- Mo (110)/Ta-terminated TaB2 (0001): ML-r2SCAN+rVV10 (remark: this method failed a lab check) work of interfacial separation per unit area 5.82 J/m^2
- Cl solute in Al at 550 K: ML-r²SCAN intergranular segregation free energy -1.41 eV
- Ba0.5Sr0.5TiO3/Ba0.5Sr0.5Zr0.25Ti0.75O3 on KNbO3(001): an ML model of a dielectric-dependent hybrid + spin-orbit coupling (remark: this method failed a lab check) VBO (first layer relative to the second layer) 0.24 eV
- Ac2Mg9Ge2H2S10 (space group R3m): ML-DD-RSH-CAM with spin-orbit coupling estimated VBM–CBM gap 1.86 eV
- CaAg2Bi2MoO8 (space group P222_1): ML-HSE06 estimated VBM–CBM gap 2.62 eV
- NaNbTe2 (space group P-6m2): ML-r2SCAN+rVV10 E_form -0.74 eV atom⁻¹
- PtTc (space group P-3m1), (11-22) facet: ML-r2SCAN+rVV10 E_surf 2.79 J/m^2
- LaMg2NbN4 (space group Pmn2_1), Zr_La center: ML-DD-RSH-CAM (remark: further charges may be stable) E(+1/0) - E_VBM 3.54 eV
- ordered ReSe0.5S1.5 (space group P-3), Se_i center: ML-r2SCAN+rVV10 with HSE06 band edges (remark: further charges may be stable) E(+1/0) - E_VBM 0.26 eV
- Ta2O5 (space group Pbam): ML-r2SCANh (remark: without LO-TO splitting) highest-frequency Γ mode without LO–TO splitting 956 1/cm
- Ni6B (space group C2/c): ML-r²SCAN intrinsic resistivity at 300 K 13.9 μΩ-cm
- stack with a mixed oxide of niobium (75%) and tin (25%) between amorphous SiO2 and amorphous HfO2: ML-r²SCAN (remark: a learned potential made the glass; this method failed a lab check; the HfO2 is largely crystalline) ΔV_th -0.217 V
- amorphous Al19Ge16Se65: ML-HSE06 (remark: a learned potential made the glass) estimated electronic gap not counting tail states 2.46 eV
- Ag2In2Te3Se (space group C2), Zr on In's site, in the growth that favours it most: ML-r2SCAN+rVV10 with HSE06 band edges (remark: further charges may be stable) E_form (E_F at midgap) 1.57 eV
- Rb2HfIBr5 (space group I4mm): ML-HSE06 estimated VBM–CBM gap 3.62 eV
- Sc4FeRh5 (space group P4/mmm): ML-r²SCAN plasma frequency 3.51 eV
- a-Ga48Se30As22: ML-r2SCAN+rVV10 (remark: a learned potential made the glass) density 5.03 g/cm^3
- CaB2S4 (space group Pbcn), (100) facet: ML-r²SCAN adsorption energy E_ads of Cl at the r2SCAN level 0.24 eV
- CuAgLuZn (space group I-4m2): ML-r²SCAN estimated VBM–CBM gap 0.00 eV
- K2CdCl3F (space group Amm2): ML-r2SCAN+rVV10 effective hole mass 2.56 mₑ
- ordered Sr3Ge0.25Si0.75O (space group Im-3), neutral Vac_O center, O-rich: ML-r²SCAN E_form 6.81 eV
- stack with a mixed oxide of dysprosium (75%) and yttrium (25%) between amorphous SiO2 and amorphous HfO2: ML-r²SCAN (remark: a learned potential made the glass; this method failed a lab check; the HfO2 is largely crystalline) ΔV_th -0.388 V
- Pt (110) [Fm-3m] contact on Cu3NbSe4 (110) [P-43m]: ML-r2SCAN+rVV10 with HSE06 band edges (remark: this method failed a lab check) Schottky barrier Φ_n 1.06 eV
- a-SiO2-Al2O3-B2O3 (molar ratio 63:20.5:16.4): ML-r2SCAN+rVV10 (remark: a learned potential made the glass) energy of formation from the elements -2.90 eV atom⁻¹
- PaTa2B3O12 (space group I41/amd), neutral O vacancy, O-rich: ML-r²SCAN E_form 5.77 eV
- a-Nb2O5-BaO (molar ratio 57.5:42.5): ML-r²SCAN (remark: a learned potential made the glass) total dielectric constant (electronic + ionic) 18.7
- AlAs0.5625P0.4375/In0.3125Al0.3125Ga0.375P0.875Sb0.125 on GaAs(001): ML-HSE06 + spin-orbit coupling (remark: this method failed a lab check) CBO (second layer relative to the first layer) 0.34 eV
- RbSbF6 (space group P4_2/mcm): ML-r²SCAN electron effective mass 0.86 mₑ
- ordered MnTe0.875S0.125 (space group F-43m), migration of the S interstitial, path: the easiest: ML-HSE06 on a learned potential's paths diffusion energy barrier 0.61 eV
- ThSe2 (101) [Pnma]/LaOF (001) [P4/nmm]: ML-r2SCAN+rVV10 (remark: this method failed a lab check) interface separation energy 1.02 J/m^2
- Rb3Zn7TlSn6P10 (space group R3c), temperature: 300: ML-r²SCAN lattice contribution to the thermal conductivity at 300 K (directional average, single isotope per element, r2SCAN + BTE) 0.81 W m-1 K-1
- amorphous Sb40Se49Te11: ML-r2SCAN with HSE06's shift (remark: a learned potential made the glass; this method failed a lab check) estimated Tauc optical gap 1.18 eV